Crystal  Space group  Functional  Formation energy [eV/atom]
Ru3Se5F2  R-3  ML-r2SCAN+rVV10  -0.8